Values estimated by a neural network for materials that may not exist

Q: What does ML-r2SCAN+rVV10 give for Cs₃Y₂PaSe₆ [C2/m, #12]?
A: The formation energy is -1.87 eV atom⁻¹.

Task: estimate the ML-DFT-r2SCAN result for the LaIr₃ (11-26) surface [R-3m, #166].
Answer: surface formation energy 1.90 J/m^2

Task: estimate the ML-r2SCAN+rVV10 with HSE06 band edges result for 1L WSSe (Se side down) on a RhTe₂ electrode (remark: this method failed a lab check).
Answer: electron barrier height 1.48 eV

Q: What does ML-DFT-r2SCAN give for a film of crystalline TiSnN₂ on ZrO₂, interfacial oxygen 2 nm⁻² (remark: a learned potential made the glass; this method failed a lab check)?
A: The effective work function is 4.16 eV.

Q: What does ML-r2SCAN with hybrid band edges give for 4H-SiC with a Sr₂Ho₂O₅ overlayer (remark: a learned potential made the glass; this method failed a lab check; 4f levels left out)?
A: The conduction band discontinuity ΔEc (positive if higher in Sr₂Ho₂O₅) is -0.42 eV.

Q: What does ML-HSE06 + spin-orbit coupling give for In0.0625Ga0.9375P/AlP on Al0.25Ga0.75P(001) (remark: this method failed a lab check)?
A: The conduction band discontinuity ΔEc (positive if higher in AlP) is -0.60 eV.

Q: What does ML-DFT-r2SCAN give for Mg₈Ge₉Mo₃O₃₀ [Cm, #8]?
A: The low-frequency dielectric constant is 10.4.

Q: What does ML-HSE06 + spin-orbit coupling give for the Si/Ge₀.₂₈₁₂₅Si₀.₇₁₈₇₅ heterojunction (substrate: Si₀.₅Ge₀.₅(001)) (remark: this method failed a lab check)?
A: The conduction band discontinuity ΔEc (positive if higher in Si₀.₇₁₈₇₅Ge₀.₂₈₁₂₅) is 0.24 eV.

Q: What does an ML model of a dielectric-dependent hybrid + spin-orbit coupling give for the β-AlGaO₃/β-Ga₁.₇₅In₀.₂₅O₃ heterojunction (substrate: β-In₀.₂₅Ga₁.₇₅O₃(−201)) (remark: this method failed a lab check)?
A: The conduction band discontinuity ΔEc (positive if higher in β-In₀.₂₅Ga₁.₇₅O₃) is -0.80 eV.

Task: estimate the ML-r2SCAN+rVV10 result for zinc-blende AlSb(110) with a fcc Cu(100) overlayer (remark: this method failed a lab check).
Answer: work of interfacial separation 1.78 J/m^2

Task: estimate the ML-DFT-r2SCAN result for the Sc₂PtAu (110) surface [Fm-3m, #225].
Answer: work function φ 3.62 eV

Q: What does ML-r2SCAN+rVV10 give for AgBiSeBr₂ [Cmcm, #63]?
A: The hole effective mass is 0.77 m_e.